Sc3Zn2Ga4 [C2/m] / ML-r²SCAN / average interband ε₂ between 800 and 2500 nm: 24.0
MgZr3C [Pmmm] / ML-r²SCAN / average interband ε₂ between 800 and 2500 nm: 26.1